Approximate values from a learned model for real and hypothetical materials.

ML-r2SCAN+rVV10 with HSE06 band edges run on Fm-3m KCl(110) on R-3c RhF3(11-20) finished: valence offset (film less substrate) = -0.77 eV
ML-r2SCAN meta-GGA run on crystalline Zr3Ga electrode on a-HfO2 (remark: a learned potential made the glass; this method failed a lab check) finished: effective work function = 3.56 eV
ML-r2SCAN with HSE06's shift run on amorphous Co48Ni41Li11 oxide (remark: a learned potential made the glass; this method failed a lab check) finished: predicted Tauc gap = 3.75 eV
ML-r2SCAN+rVV10 with HSE06 band edges run on ML BiOI/ZrSiTe interface (remark: this method failed a lab check) finished: electron barrier = 0.10 eV